These calculated values have been blurred a little, so none is exact.

For a Ti–Si defect pair (Ti_{Hf}–Si_{Hf}) in baddeleyite-type hafnium dioxide, the trap level Et − Ev (1-/0) at the approximate HSE06 level of theory is about 3.6 eV.
Checked the approximate r²SCAN trap level Et − Ev (1+/2+) for a vacancy–O defect pair (V_{C}–O_{C}) in 4H-silicon carbide and got about 1.44 eV.
Turning to Ge on Zr's site next to Ti on Zr's site in monoclinic ZrO2 (P21/c), the approximate HSE06 trap level Et − Ev (0/1+) amounts to 0.70 eV.
In this work, the trap level Et − Ev (2+/4+) for an oxygen divacancy (V_{O}–V_{O}) in tetragonal rutile stannic oxide (remark: v_O–v_O(+4) may not be converged) at the approximate HSE06 level is about 1.22 eV.
The entry for a H–Al defect pair (H_{i}–Al_{Ti}) in rutile titania (P42/mnm) (remark: sensitive to the host's soft mode) records the approximate HSE06 trap level Et − Ev (1-/0) as 2.87 eV.
Turning to an O–B defect pair (O_{C}–B_{Si}) in 4H-silicon carbide (P63mc) (remark: B_Si–O_C(-1) may not be converged; at or just beyond a band edge in HSE06), the approximate r²SCAN trap level Et − Ev (1-/0) amounts to 2.67 eV.
This section concerns a Si–Sn defect pair (Si_{i}–Sn_{Si}) in silicon (Si), whose trap level Et − Ev (0/2+) in approximate r²SCAN is 0.54 eV.
The predicted trap level Et − Ev (0/1+) for a Fe–Au defect pair (Fe_{i}–Au_{Si}) in silicon (Si), using approximate r²SCAN, is about 0.31 eV.
Q: What is the approximate PBE0 trap level Et − Ev (1+/2+) for Al on Y's site next to Ge on Y's site in cubic Y2O3 (Ia-3)? A: 1.39 eV.
In this work, the trap level Et − Ev (1+/3+) for a vacancy–F defect pair (V_{O}–F_{O}) in wurtzite beryllia at the approximate PBE0 level is 3.99 eV.
Going by approximate r²SCAN, the trap level Et − Ev (2-/1-) for B on Si's site next to N on O's site in alpha-quartz SiO2 (P3221) should be about 4.69 eV.
